Neural-network predictions for real and hypothetical materials

formula	symmetry	system	theory	specific surface energy [J/m2]
ScRhAl2	P4/mmm	(111) surface	ML-r²SCAN+rVV10	1.68
Ti3Nb2Ge3	P63/mcm	(21-32) surface	ML-r2SCAN meta-GGA	2.07
ZnSi64	P-43m	(100) surface	ML-r2SCAN meta-GGA	1.47
Cd2HfO4	P2_1/c	(10-1) surface	ML-r2SCAN meta-GGA	1.11
SrTi2SiO2	P6_3/mmc	(10-10) surface	ML-r2SCAN meta-GGA	1.04
Cr2MoO5	C2/m	(10-1) surface	ML-r2SCAN meta-GGA	1.11
BeTe (beryllium telluride)	P2_13	(111) surface	ML-r²SCAN+rVV10	0.55
SrMgSn2N4	Pca2_1	(100) surface	ML-r2SCAN meta-GGA	1.27
Mn6Si4Te3Pt5Se2	I4mm	(100) surface	ML-r2SCAN meta-GGA	0.69
Ba2H6IrPd	C2/c	(22-1) surface	ML-r²SCAN+rVV10	0.63
Co2Ag5Ga3	C2/c	(10-3) surface	ML-r2SCAN meta-GGA	1.02
Zn3As2S6	I-43m	(310) surface	ML-r²SCAN+rVV10	0.59
Ba4MgAu5	P21/m	(001) surface	ML-r2SCAN meta-GGA	0.44
CdAlBiTe	Pmn2_1	(010) surface	ML-r2SCAN meta-GGA	0.22
CsSc3Pd2Sn	I4/mmm	(001) surface	ML-r2SCAN meta-GGA	0.07
Ca4SnTe2	I-42d	(001) surface	ML-r²SCAN+rVV10	0.69